A fitted model's guesses for materials that may not exist (not calculations):

With ML-DFT (r2SCAN), we obtain for Ag₂HgGeTeS₃ (P1) an energy of formation of -0.23 eV per atom. Calculations on the point defect Sb_Ge in In₂GeS₄ (Pnma) with ML-hybrid DFT (HSE06) (remark: further charges may be stable) yield a transition level above valence band (+1/0) of 1.25 eV. With ML-r2SCAN+rVV10 with HSE06 band edges, we obtain for ML BiOBr supported on Ni (111) (remark: this method failed a lab check) an electron barrier of -0.49 eV. Calculations on the (0001) face of GeCd₂H₆ (P3̄1m) with ML-DFT (r2SCAN) yield an ionization potential of 5.49 eV. With ML-DFT (r2SCAN), we obtain for 39.5La₂O₃·45SiO₂·15.5Sc₂O₃ glass (remark: a learned potential made the glass) a formation energy of -3.47 eV/atom. With ML-hybrid DFT (HSE06), we obtain for the point defect Sn_Ga in copper gallium selenide CuGaSe₂ (I4̄2d) (remark: further charges may be stable) a transition level above valence band (+1/0) of 1.23 eV. With ML-DFT (r2SCAN), we obtain for ScHfVNi (P4mm) a shear modulus of 49 GPa. Calculations on the (130) surface of Pt2Ga3 (Cmcm) with ML-DFT (r2SCAN) yield a work function of 4.54 eV.